{"formula": "melt-quenched amorphous S0.62Ga0.28Sb0.1", "xc": "ML-r2SCAN+D3", "remark": "a learned potential made the glass", "ΔE_form [eV per atom]": -0.54}
{"formula": "AsN", "sg": "R-3m", "xc": "ML-HSE06", "estimated band-gap energy [eV]": 1.57}
{"formula": "AsCoSc", "sg": "Pnma", "xc": "ML-r2SCAN", "estimated band-gap energy [eV]": 0.00}
{"formula": "film of La3Al on a-Al2O3", "xc": "ML-r2SCAN", "remark": "a learned potential made the glass; this method failed a lab check", "EWF [eV]": 3.38}
{"formula": "BeIn2Se4", "sg": "Fd-3m", "xc": "ML-r2SCAN", "ion-clamped dielectric constant": 8.3}
{"formula": "Zn3CdSe2S2", "sg": "C2", "xc": "ML-r2SCAN+rVV10", "heat of formation [eV per atom]": -0.85}
{"formula": "AsTe3", "sg": "P-1", "case": "(211) surface, from the bulk band edges", "xc": "ML-HSE06", "ionization potential [eV]": 5.12}
{"formula": "Ga2CS", "sg": "P-4m2", "xc": "ML-r2SCAN", "static k value": 11.8}